Q: What does ML-r2SCAN+rVV10 give for V_B⁰ in boron antimonide (space group F-43m) (B-rich)?
A: The defect formation energy is 1.74 eV.